# Properties predicted by machine learning (not simulated directly)

crystal; space group; functional; result
rhombohedral AgCdVO4; R3m, #160; ML-r²SCAN+U; shear modulus μ 16.1 GPa
V5Cr4Ir; P4/mmm; ML-r2SCAN; estimated Eg 0.00 eV